Ca2Y2Rh3 [I213]
functional: ML-DFT (r2SCAN)
inverse volume compressibility: 65 GPa

CrCo5Al6 [Cmmm]
functional: ML-DFT (r2SCAN)
inverse volume compressibility: 162 GPa

SrAcRh [Pnma]
functional: ML-DFT (r2SCAN)
inverse volume compressibility: 34 GPa

HfWTi6 [P4/mmm]
functional: ML-DFT (r2SCAN)
inverse volume compressibility: 119 GPa

Eu3MgCu5Pt39 [P4/mmm]
functional: ML-DFT (r2SCAN)
inverse volume compressibility: 220 GPa

In15Al [P-6m2]
functional: ML-DFT (r2SCAN)
inverse volume compressibility: 44 GPa

Ag2SbF8 [C2/m]
functional: ML-r²SCAN+rVV10
inverse volume compressibility: 33 GPa

Sr2Ti3VO8 [P21/c]
functional: ML-r²SCAN+U
inverse volume compressibility: 123 GPa

Pd2In5 [P4/mbm]
functional: ML-DFT (r2SCAN)
inverse volume compressibility: 80 GPa

CaPd2Sb2 [P4/nmm]
functional: ML-DFT (r2SCAN)
inverse volume compressibility: 85 GPa

Sr4CaMg5 [P4/mmm]
functional: ML-DFT (r2SCAN)
inverse volume compressibility: 22 GPa

AuSnAl2 [R-3m]
functional: ML-DFT (r2SCAN)
inverse volume compressibility: 86 GPa

K4Ag20Se3O9 [Pmma]
functional: ML-DFT (r2SCAN)
inverse volume compressibility: 51 GPa

La3Ba2Zn [P4/mmm]
functional: ML-DFT (r2SCAN)
inverse volume compressibility: 17 GPa

ZnNi3O4 [P4/mmm]
functional: ML-r²SCAN+U
inverse volume compressibility: 211 GPa

PdY2O4 [P4/ncc]
functional: ML-DFT (r2SCAN)
inverse volume compressibility: 145 GPa

V5Mn4Au [P4/mmm]
functional: ML-DFT (r2SCAN)
inverse volume compressibility: 97 GPa

NaTl2CrF6 [Fm-3m]
functional: ML-r²SCAN+U
inverse volume compressibility: 53 GPa

TiVSi [P-62m]
functional: ML-DFT (r2SCAN)
inverse volume compressibility: 157 GPa

La6CdSb2 [P-62m]
functional: ML-DFT (r2SCAN)
inverse volume compressibility: 45 GPa

Sc2IrRu [Fm-3m]
functional: ML-DFT (r2SCAN)
inverse volume compressibility: 170 GPa

Ce3Cu2AgSn [P2_12_12]
functional: ML-DFT (r2SCAN)
inverse volume compressibility: 57 GPa

Hf2Co2Pt2InGa [P-4m2]
functional: ML-DFT (r2SCAN)
inverse volume compressibility: 175 GPa

Ca6Al2Sn [Immm]
functional: ML-DFT (r2SCAN)
inverse volume compressibility: 29 GPa

BaCdTe2 [P3m1]
functional: ML-r²SCAN+rVV10
inverse volume compressibility: 32 GPa

YNiAl4Si2 [R-3m]
functional: ML-DFT (r2SCAN)
inverse volume compressibility: 99 GPa

Mn(ZrO3)2 [P2_1/c]
functional: ML-r²SCAN+U
inverse volume compressibility: 177 GPa

Hf9Nb3VFe3Cu2 [P4/nmm]
functional: ML-DFT (r2SCAN)
inverse volume compressibility: 134 GPa

Dy5Sc3S10 [P-6m2]
functional: ML-DFT (r2SCAN)
inverse volume compressibility: 88 GPa

CaCuGaP2 [P4/nmm]
functional: ML-DFT (r2SCAN)
inverse volume compressibility: 78 GPa

BaCa2Sn2Sb4 [P4mm]
functional: ML-r²SCAN+rVV10
inverse volume compressibility: 37 GPa

Ta4As5In [P4/mmm]
functional: ML-DFT (r2SCAN)
inverse volume compressibility: 113 GPa